According to an ML model of the study of adsorption in HSE06 (starting from r²SCAN's structures), the (100) surface of MnAu3 (space group Pm-3m) has an adsorption energy E_ads of O at the HSE06 level of 1.50 eV.

According to ML-r²SCAN, an amorphous SiO₂–HfO₂ dielectric stack whose cerium oxide interlayer contains 3.6×10¹⁴ cations per square centimetre (remark: a learned potential made the glass; this method failed a lab check; the HfO2 is largely crystalline) has a shift in threshold voltage of -0.486 V.

According to ML-r²SCAN+rVV10, amorphous Si56Co44 oxynitride with 17% N (remark: a learned potential made the glass) has a Young's modulus of 90 GPa.

At the ML-r²SCAN with HSE06's shift level, amorphous Si₀.₄₆Al₀.₃₈La₀.₁₆Ox (remark: a learned potential made the glass; this method failed a lab check) shows an estimated Tauc gap of 6.58 eV.

According to ML-r²SCAN+rVV10, a hexagonal CrSb(101̄1)/orthorhombic BaSiN₂(010) stack (remark: this method failed a lab check) has a work of separation (WoS) of 0.97 J/m².

At the ML-r²SCAN level, the calcium scandium vanadium oxide Ca₂ScVO₆ (space group P2₁/c, monoclinic) shows an effective mass of electrons of 1.15 m0.

According to ML-r²SCAN, a neutral Ba vacancy in BaGd2Te4 (space group Pnma) (Ba-rich) has an E_f of 5.75 eV.

At the ML-r²SCAN+rVV10 level, AuIn₂(111)/InSe monolayer shows an unrelaxed work of adhesion of 0.34 J/m².